Estimated by a model fitted to DFT

## rhombohedral LaCuO3(11-20) on top of MAX-phase Ti2AlN(0001)
ML-r2SCAN+rVV10 results
work of separation (WoS): 7.42 J/m^2